Estimated by a model fitted to DFT

We ran ML-r²SCAN+rVV10 on CuAu (101) on a BiO2 (100) substrate (remark: this method failed a lab check: work of separation) and found that its ideal work of separation is 0.68 J/m2.
When TiB (001) on a LaSF (001) substrate is calculated with ML-r²SCAN+rVV10 (remark: this method failed a lab check: work of separation), the ideal work of separation is 1.76 J/m2.
We ran ML-r²SCAN+rVV10 on rhombohedral Al2O3 (01-12) on a Sr3BiN (110) substrate and found that its ideal work of separation is 1.51 J/m2.
We ran ML-r²SCAN+rVV10 on Fd-3m Si(100) on Cmcm La3TaO7(100) and found that its ideal work of separation is 1.43 J/m2.
We ran ML-r²SCAN+rVV10 on TiSi2 (001) (Cmcm) on an Y2Si2O7 (010) substrate (remark: this method failed a lab check: work of separation) and found that its ideal work of separation is 0.86 J/m2.
We ran ML-r²SCAN+rVV10 on P213 PtAl(111) on Im-3m Fe(110) and found that its ideal work of separation is 3.4 J/m2.
We ran ML-r²SCAN+rVV10 on Bi (01-12) on a Fe2B (211) substrate and found that its ideal work of separation is 2.06 J/m2.
We ran ML-r²SCAN+rVV10 on I4/mmm TiAl3(001) on Pm-3m ScF3(100) (remark: this method failed a lab check: work of separation) and found that its ideal work of separation is 0.71 J/m2.
When Cmce Ga(001) on I4/mcm KInTe2(100) is calculated with ML-r²SCAN+rVV10 (remark: this method failed a lab check: work of separation), the ideal work of separation is 0.49 J/m2.
When Y2BiO2 (101) on a TaB (111) substrate is calculated with ML-r²SCAN+rVV10, the ideal work of separation is 1.95 J/m2.
We ran ML-r²SCAN+rVV10 on Mo5Ge3 (101) on a ScAl3 (111) substrate and found that its ideal work of separation is 3.12 J/m2.
When P4/mcc NbTe4(100) on P21/c ZrO2(11-1) is calculated with ML-r²SCAN+rVV10 (remark: this method failed a lab check: work of separation), the ideal work of separation is 0.43 J/m2.
When P213 PtAl(110) on Cmcm CsCuO(100) is calculated with ML-r²SCAN+rVV10 (remark: this method failed a lab check: work of separation), the ideal work of separation is 1.07 J/m2.
When I-43d Y2C3(100) on Pm-3m HfIr3(100) is calculated with ML-r²SCAN+rVV10, the ideal work of separation is 3.92 J/m2.
We ran ML-r²SCAN+rVV10 on I4/m Hf5Te4(100) on Pnma Cr3C2(001) and found that its ideal work of separation is 1.94 J/m2.
We ran ML-r²SCAN+rVV10 on PrHg (110) on an YRh2 (100) substrate and found that its ideal work of separation is 2.9 J/m2.
When ThTe (111) on a Th (100) substrate is calculated with ML-r²SCAN+rVV10, the ideal work of separation is 1.72 J/m2.
When V (110) on a MgAl2Se4 (0001) substrate is calculated with ML-r²SCAN+rVV10 (remark: this method failed a lab check: work of separation), the ideal work of separation is 0.89 J/m2.
We ran ML-r²SCAN+rVV10 on the interface between Os (0001) and S-terminated Ti2SC (0001) (remark: this method has passed no lab check, and failed one on pairs that react) and found that its ideal work of separation is 2.47 J/m2.
We ran ML-r²SCAN+rVV10 on LiPb (11-20) on a CoSn2 (101) substrate and found that its ideal work of separation is 1.06 J/m2.
We ran ML-r²SCAN+rVV10 on TaIr3 (100) on a NbPd3 (001) substrate and found that its ideal work of separation is 6.99 J/m2.
We ran ML-r²SCAN+rVV10 on Ge4As2Te7 (0001) on a GaS (0001) substrate and found that its ideal work of separation is 0.22 J/m2.
We ran ML-r²SCAN+rVV10 on MgAg (111) on a VH2 (110) substrate and found that its ideal work of separation is 2.06 J/m2.
We ran ML-r²SCAN+rVV10 on YMg (111) on a ZrPtGe (100) substrate and found that its ideal work of separation is 2.97 J/m2.